formula & symmetry & theory & ΔH_f [eV per atom] \\
\hline
Ni3MgGe4 & Pm & ML-DFT (r2SCAN) & -0.22 \\
Bi₇Ni₂Ti₂₁Tm₅ & P6̄m2 & ML-DFT (r2SCAN) & -0.28 \\